| compound | space group | system | functional | remark | result |
|---|---|---|---|---|---|
| BaV2TeO8 | P21/c, monoclinic | H_i, in the growth that favours it most | ML-r2SCAN with HSE06 band edges | further charges may be stable | E_form (EF at midgap) 0.45 eV |
| CdZnSeS | Pmn21, orthorhombic | V_S, in the growth that favours it most | ML-r2SCAN with HSE06 band edges | further charges may be stable | E_form (EF at midgap) 1.40 eV |
| WBSe3 | R3m, rhombohedral | Na_i | an ML model of the study of a defect (r2SCAN+rVV10, against HSE06's band edges) | further charges may be stable | formation energy of the defect with the Fermi level at mid-gap, under growth conditions that favour it 2.35 eV |
| Rh2TeO6 | P321, trigonal | Te_i, in the growth that favours it most | ML-r2SCAN with HSE06 band edges | further charges may be stable | E_form (EF at midgap) 6.21 eV |
| CaAl2Te4 | P4/nbm, tetragonal | La_Ca, in the growth that favours it most | ML-r2SCAN+rVV10 with HSE06 band edges | further charges may be stable | E_form (EF at midgap) -0.24 eV |
| AgZn2AlTe4 | I-42m, tetragonal | H_i | an ML model of the study of a defect (r2SCAN+rVV10, against HSE06's band edges) | further charges may be stable | formation energy of the defect with the Fermi level at mid-gap, under growth conditions that favour it 1.85 eV |
| Cd3SiO5 | P4/nmm | Sb on Si's site, in the growth that favours it most | ML-r2SCAN with HSE06 band edges | further charges may be stable | E_form (EF at midgap) 0.13 eV |
| Be2SnHfAs4 | I-4, tetragonal | Li_Be, in the growth that favours it most | ML-r2SCAN with HSE06 band edges | further charges may be stable | E_form (EF at midgap) 0.39 eV |
| CaSc2TiO6 | R3 | Y on Sc's site, in the growth that favours it most | ML-r2SCAN with HSE06 band edges | further charges may be stable | E_form (EF at midgap) 0.34 eV |
| MgHgSn2As4 | I-4 | O on As's site, in the growth that favours it most | ML-r2SCAN+rVV10 with HSE06 band edges | further charges may be stable | E_form (EF at midgap) 2.86 eV |
| BaSiO3 | P212121 | Pd on Si's site | an ML model of the study of a defect (r2SCAN, against HSE06's band edges) | further charges may be stable | formation energy of the defect with the Fermi level at mid-gap, under growth conditions that favour it 2.76 eV |
| SrBi2O4 | C2/m | Cl on O's site, in the growth that favours it most | ML-r2SCAN+rVV10 with HSE06 band edges | further charges may be stable | E_form (EF at midgap) 0.92 eV |